Calculated results with some random noise added

When a substitutional W impurity at the Hf site paired with a substitutional Si impurity at the Hf site in monoclinic ZrHfO4 (Pc) (an ordered alloy) is calculated with approximate hybrid DFT (HSE06) (remark: some electrons of Si_Hf–W_Hf(-3) may be the host's own), the transition level above valence band (-1/-3) is 4.9 eV.

When a substitutional Zr impurity at the Al site paired with a substitutional O impurity at the N site in w-AlN is calculated with approximate hybrid DFT (HSE06), the transition level above valence band (-1/-2) is 5.57 eV.

We ran approximate hybrid DFT (HSE06) on a substitutional N impurity at the O site paired with a substitutional Mg impurity at the Hf site in monoclinic HfO2 (remark: the host may rearrange around Mg_Hf–N_O(+5); Mg_Hf–N_O(+5) may not be converged; Mg_Hf–N_O(+3) has rearranged away from the named sites) and found that its transition level above valence band (+5/+3) is 0.25 eV.

When Li on Ga's site next to interstitial Be in wurtzite GaN (P63mc) is calculated with approximate hybrid DFT (HSE06) (remark: Li_Ga–Be_i(0) can rearrange into a lower defect; Li_Ga–Be_i(0) is lower with its parts further apart; Li_Ga–Be_i can rearrange into a lower defect), the transition level above valence band (+1/0) is 0.68 eV.

When a vacancy on the Si sublattice paired with a substitutional Ga impurity at the Si site in 4H-SiC is calculated with approximate hybrid DFT (HSE06) (remark: Ga_Si–v_Si(-4) may not be converged; Ga_Si–v_Si can rearrange into a lower defect), the transition level above valence band (-3/-4) is 3.13 eV.

We ran approximate hybrid DFT (HSE06) on a substitutional Ti impurity at the Zr site paired with a substitutional Ca impurity at the Zr site in monoclinic ZrO2 (P21/c) (remark: the host may rearrange around Ca_Zr–Ti_Zr(+1); a lower state of Ca_Zr–Ti_Zr(+1) may be missing; the host may rearrange around Ca_Zr–Ti_Zr(0)) and found that its transition level above valence band (+1/0) is 0.77 eV.

We ran approximate hybrid DFT (HSE06) on a substitutional P impurity at the Si site paired with a substitutional As impurity at the Si site in alpha-quartz SiO2 (P3221) (remark: the host may rearrange around As_Si–P_Si(0); the host may rearrange around As_Si–P_Si(-2)) and found that its transition level above valence band (0/-2) is 6.88 eV.

We ran approximate hybrid DFT (HSE06) on a Sn substitutional paired with a Se substitutional in diamond cubic Si and found that its transition level above valence band (+2/+1) is 0.79 eV.

We ran approximate hybrid DFT (HSE06) on a S substitutional paired with an O substitutional in cubic diamond (C) (remark: O_C–S_C(0) has rearranged away from the named sites; O_C–S_C(-1) has rearranged away from the named sites) and found that its transition level above valence band (0/-1) is 3.69 eV.